Machine-learning estimates, not calculations

Task: estimate the ML-DFT-HSE06 result for the W_{Hf}-Sr_{Hf} complex in HfO2 (hafnium oxide) in No. 29.
Answer: pairing energy (positive = bound) for Sr_{Hf}^0 + W_{Hf}^2+ → (Sr_{Hf}-W_{Hf})^2+ 0.43 eV

Task: estimate the ML-predicted DFT-HSE06 result for the K_{i}-W_{B} complex in zinc blende boron nitride.
Answer: pairing energy (positive = bound) for W_{B}^- + K_{i}^+ + e⁻ → (W_{B}-K_{i})^- 2.13 eV

Q: What does estimated DFT-HSE06 give for the Si_{O}-Sc_{Al} complex in α-alumina in No. 167 (remark: shallow levels aren't counted)?
A: The charge-state transition level (2+/4+) referenced to the VBM is 2.43 eV.

Q: What does estimated DFT-HSE06 give for the Si_{Ga}-Mo_{Ga} complex in beta-gallium oxide?
A: The pairing energy (positive = bound) for Mo_{Ga}^3+ + Si_{Ga}^+ → (Mo_{Ga}-Si_{Ga})^4+ is -0.87 eV.

Task: estimate the estimated DFT-HSE06 result for the Y_{Si}-S_{O} complex in sinoite (disilicon dinitride oxide).
Answer: pairing energy (positive = bound) for S_{O}^0 + Y_{Si}^- → (S_{O}-Y_{Si})^- 0.38 eV

Q: What does estimated DFT-HSE06 give for the Y_{Ga}-C_{N} complex in GaN (gallium nitride)?
A: The pairing energy (positive = bound) for neutral pair from neutral constituents is 0.18 eV.

Q: What does ML-DFT-HSE06 give for the Sr_{Si}-F_{O} complex in low quartz (silica) (remark: shallow levels aren't counted)?
A: The charge-state transition level (-/0) referenced to the VBM is 2.23 eV.

Task: estimate the ML-predicted DFT-r2SCAN result for Cr migration by the interstitial mechanism in ZnO in P63mc (wurtzite, charge +2).
Answer: migration barrier 0.89 eV

Q: What does surrogate DFT-r2SCAN give for carbon-vacancy-assisted migration of carbon-site sodium in 4H-silicon carbide (1+ charge state)?
A: The migration barrier is 4.79 eV.

Q: What does ML-DFT-HSE06 give for the Si_{Sn}-F_{O} complex in rutile tin dioxide in No. 136?
A: The pairing energy (positive = bound) for F_{O}^+ + Si_{Sn}^0 → (F_{O}-Si_{Sn})^+ is 0.43 eV.

Q: What does ML-DFT-HSE06 give for the N_{i}-C_{i} complex in GaAs (gallium arsenide)?
A: The pairing energy (positive = bound) for C_{i}^0 + N_{i}^- → (C_{i}-N_{i})^- is 1.78 eV.

Task: estimate the ML-predicted DFT-r2SCAN result for oxygen-vacancy-assisted migration of oxygen-site bromine in tetragonal tin monoxide (3+ charge state).
Answer: migration barrier 1.59 eV

Q: What does ML-predicted DFT-HSE06 give for the Li_{i}-S_{O} complex in cubic yttrium oxide in No. 206?
A: The pairing energy (positive = bound) for neutral pair from neutral constituents is 0.3 eV.

Q: What does ML-estimated DFT-HSE06 give for the Ni_{i}-Ti_{Al} complex in AlN (aluminum nitride)?
A: The pairing energy (positive = bound) for EF at midgap is 0.41 eV.

Task: estimate the ML-predicted DFT-HSE06 result for the Pd_{Si}-Ag_{Si} complex in Si (silicon).
Answer: pairing energy (positive = bound) for neutral pair from neutral constituents 1.58 eV

Task: estimate the ML-estimated DFT-r2SCAN result for iron interstitial migration in MgO (magnesium oxide) (3+ charge state).
Answer: migration barrier 0.94 eV

Q: What does ML-predicted DFT-HSE06 give for the H_{i}-C_{Zr} complex in HfZrO4 (HZO) in No. 7 (ordered alloy)?
A: The pairing energy (positive = bound) for C_{Zr}^0 + H_{i}^- → (C_{Zr}-H_{i})^- is 2.42 eV.

Task: estimate the ML-predicted DFT-r2SCAN result for Co migration by the interstitial mechanism in ZnS in F-43m (zinc-blende, charge +1).
Answer: migration barrier 0.6 eV

Task: estimate the surrogate DFT-r2SCAN result for Ta migration by the interstitial mechanism in BAs in F-43m (zinc-blende, charge 0).
Answer: migration barrier 2.63 eV

Task: estimate the surrogate DFT-HSE06 result for the W_{La}-N_{O} complex in rhombohedral lanthanum aluminate.
Answer: pairing energy (positive = bound) for N_{O}^- + W_{La}^+ → (N_{O}-W_{La})^0 0.82 eV

Q: What does ML-estimated DFT-HSE06 give for the P_{O}-Ga_{Be} complex in alpha-beryllium oxide?
A: The pairing energy (positive = bound) for EF at midgap is 1.93 eV.

Task: estimate the surrogate DFT-HSE06 result for zinc interstitial migration in diamond-cubic carbon (neutral charge state).
Answer: migration barrier 2.4 eV

Q: What does ML-predicted DFT-HSE06 give for Al on In's site next to interstitial Mn in CuAu-I ordered InGaAs2 in P-4m2 (an ordered alloy)?
A: The pairing energy (positive = bound) for Al_{In}^0 + Mn_{i}^2+ → (Al_{In}-Mn_{i})^2+ is 0.07 eV.

Task: estimate the ML-estimated DFT-HSE06 result for C on O's site next to interstitial Fe in monoclinic ZrO2 in P21/c.
Answer: pairing energy (positive = bound) for C_{O}^4+ + Fe_{i}^+ → (C_{O}-Fe_{i})^5+ -0.06 eV

Task: estimate the surrogate DFT-HSE06 result for Si on In's site next to interstitial Fe in bixbyite In2O3 in Ia-3 (remark: shallow levels aren't counted).
Answer: charge-state transition level (2+/3+) referenced to the VBM 1.77 eV

Q: What does surrogate DFT-HSE06 give for the Zn_{Ti}-N_{O} complex in rutile titanium dioxide (remark: shallow levels aren't counted)?
A: The charge-state transition level (3-/2+) referenced to the VBM is 1.79 eV.

Task: estimate the ML-predicted DFT-r2SCAN result for tungsten interstitial migration in GaP (gallium phosphide) (2+ charge state).
Answer: migration barrier 1.37 eV

Q: What does ML-predicted DFT-r2SCAN give for tantalum-vacancy-assisted migration of tantalum-site silicon in rock salt tantalum carbide?
A: The migration barrier is 4.65 eV.

Q: What does estimated DFT-HSE06 give for the C_{i}-V_{Cu} complex in cuprite cuprous oxide?
A: The pairing energy (positive = bound) for neutral pair from neutral constituents is 3.1 eV.

Q: What does ML-predicted DFT-r2SCAN give for indium interstitial migration in bulk 2H-molybdenum disulfide (3+ charge state)?
A: The migration barrier is 1.3 eV.